crystal; theory; remark; conduction band offset ΔEc (positive if lower in the first layer) [eV]
BaTiO3/PbZr0.25Ti0.75O3 heterojunction on KTaO3(001); an ML model of a dielectric-dependent hybrid + spin-orbit coupling; this method failed a lab check; 0.02